Surrogate-model predictions

## P4/nmm LaCuOS(102) on R-3m Ba2NF(10-14)
ML-predicted r2SCAN+rVV10 results
work of separation: 1.14 J/m²

## Pnma Ni2Si(100) on Pm-3m LaZn(110)
ML-predicted r2SCAN+rVV10 results
work of separation: 3.38 J/m²

## La(001) on a Ti-ended Ti<sub>2</sub>AlN(0001) substrate
ML-predicted r2SCAN+rVV10 results
remark: this method has passed no lab check, and failed one on pairs that react
work of separation: 2.66 J/m²

## rhombohedral SrUO<sub>4</sub>(01-12)/monoclinic ZrMo<sub>2</sub>O<sub>8</sub>(20-1)
ML-predicted r2SCAN+rVV10 results
work of separation: 1.25 J/m²

## Fm-3m PrH2(110) on R-3m As(0001)
ML-predicted r2SCAN+rVV10 results
work of separation: 1.01 J/m²

## hexagonal Ru(0001)/cubic CaSe(100)
ML-predicted r2SCAN+rVV10 results
remark: this method failed a lab check: work of separation
work of separation: 1.28 J/m²

## orthorhombic SrN<sub>6</sub>(113)/trigonal Se(10-10)
ML-predicted r2SCAN+rVV10 results
work of separation: 0.22 J/m²

## cubic ScPt(110)/trigonal CuScS<sub>2</sub>(11-20)
ML-predicted r2SCAN+rVV10 results
remark: this method failed a lab check: work of separation
work of separation: 1.38 J/m²